Estimated by a model fitted to DFT

We ran ML-predicted r2SCAN+rVV10 on C2/c NdB3O6(10-1) on Pbca PdS2(001) and found that its work of separation is 0.37 J/m².
We ran ML-predicted r2SCAN+rVV10 on R3̄m PtTe(0001) covered by Fm3̄m Au(111) and found that its work of separation is 1.11 J/m².
We ran ML-predicted r2SCAN+rVV10 on Pnma NiGe(101) on P213 CoSi(110) and found that its work of separation is 3.04 J/m².
When Pm3̄m ErMg(100) covered by I4/m Zr₅Te₄(110) is calculated with ML-predicted r2SCAN+rVV10, the work of separation is 1.7 J/m².
When Fd-3m YRh2(111) on Pm-3m YbIn(110) is calculated with ML-predicted r2SCAN+rVV10, the work of separation is 2.7 J/m².
We ran ML-predicted r2SCAN+rVV10 on F-43m ErNiSb(110) on Pnnm CaBr2(110) and found that its work of separation is 0.65 J/m².
We ran ML-predicted r2SCAN+rVV10 on P4̄m2 InGaAs₂(001) [zincblende (100)] covered by P4̄m2 AlInAs₂(001) [zincblende (100)] and found that its work of separation is 1.13 J/m².
When P-6m2 NbN(10-10) on Pnnm PtO2(010) is calculated with ML-predicted r2SCAN+rVV10 (remark: this method failed a lab check: work of separation), the work of separation is 1.85 J/m².